| Formula | Symmetry | Method | Remark | Estimated band gap [eV] |
|---|---|---|---|---|
| monoclinic CaBi₂O₄ | C2/c, No. 15 | ML-DFT-r2SCAN | - | 3.1 |
| orthorhombic UCo₂Si₂ | Pmm2, No. 25 | ML-DFT-r2SCAN | - | 0.0 |
| rhombohedral CaAg₄ZnGa₂ | R3̄m, No. 166 | ML-DFT-r2SCAN | - | 0.0 |
| cubic BaLaAgSn₅Au₂ | F4̄3m, No. 216 | ML-DFT-r2SCAN | - | 0.0 |
| monoclinic FrAm₂Cl₈ | C2/m, No. 12 | ML-DFT-r2SCAN | - | 0.0 |
| orthorhombic CdAlSbSe | I2₁2₁2₁, No. 24 | ML-r²SCAN+rVV10 | - | 1.0 |
| orthorhombic BaMg₄Si₂ | Cmmm, No. 65 | ML-DFT-r2SCAN | - | 0.0 |
| orthorhombic ScAlInAu | Cmcm, No. 63 | ML-r²SCAN+rVV10 | - | 0.0 |
| monoclinic K₃Pb₂PaSe₆ | C2/m, No. 12 | ML-r²SCAN+rVV10 | - | 1.6 |
| orthorhombic Zn₃O₂ | C222₁, No. 20 | ML-DFT-r2SCAN | - | 0.0 |
| orthorhombic UMoGe₄ | Pbam, No. 55 | ML-DFT-r2SCAN | - | 0.0 |
| tetragonal La₂Cr₂Si₆Ge | I4/mmm, No. 139 | ML-DFT-r2SCAN | - | 0.0 |
| Pt3Ge5 | P21 | ML-DFT-r2SCAN | - | 0.0 |
| tetragonal FeYInAlN₄ | I4/mmm, No. 139 | ML-DFT-r2SCAN | - | 0.3 |
| orthorhombic W₂RhAu₃ | Cmmm, No. 65 | ML-DFT-r2SCAN | - | 0.0 |
| monoclinic NaUGeO₅ | P2₁/c, No. 14 | ML-r²SCAN+U | - | 2.6 |
| rhombohedral Rh₂ZrS₅ | R3̄c, No. 167 | ML-r²SCAN+rVV10 | - | 0.6 |
| monoclinic Rb₃GaAs₂ | P2₁/c, No. 14 | ML-DFT-r2SCAN | - | 1.0 |
| RaCr2VO6 | C2/m | ML-r²SCAN+U | - | 1.5 |
| hexagonal PuMn₃SnIr₆ | P6₃/mmc, No. 194 | ML-DFT-r2SCAN | - | 0.0 |
| C19Br12Cl2N2O4 | P-1 | ML-r²SCAN+rVV10 | - | 2.0 |
| monoclinic Ta₃Y₃Pd₂ | C2/m, No. 12 | ML-DFT-r2SCAN | - | 0.0 |
| Ho7N2 | Cmc21 | ML-DFT-r2SCAN | 4f levels left out | 0.0 |
| trigonal Zr₂BaH₂ | P3̄m1, No. 164 | ML-DFT-r2SCAN | - | 0.0 |